Calculated results with some random noise added

At the approximate r2SCAN level, interstitial O atoms carrying total charge -2 in Si3N4 (space group P63/m) (β-phase) shows a migration barrier (along [0 0 1]) of 0.22 eV. At the approximate r2SCAN level, interstitial Cr atoms [+3] in monoclinic HfO2 (unpaired electrons: 3) shows a migration barrier (along [1 0 1]) of 2.5 eV. According to approximate r2SCAN, Mg_i in charge state +2 in YOF (rhombohedral) (remark: The lowest form's or the saddle's largest moves, in the smaller cell and then in HSE06, add up to over 0.8 Å, so HSE06's value is less sure) has a migration barrier (in all three dimensions) of 2.83 eV. At the approximate HSE06 level, C-site O with an adjacent C vacancy, q = 0 in SiC (4H) shows an activation energy for migration (within the (0 0 1) plane) of 3.26 eV. At the approximate r2SCAN meta-GGA level, vanadium interstitial migration in ordered crystalline InGaZnO4 (q=+2, unpaired electrons: 3) (remark: In r2SCAN a form with the displaced host atom further from the guest, or the host further rearranged, lies up to 0.3 eV below the lowest compact form; At the lowest form or the saddle a carrier is only weakly bound, and spreads over much of the supercell) shows a migration barrier (along [0 1 0]) of 0.98 eV.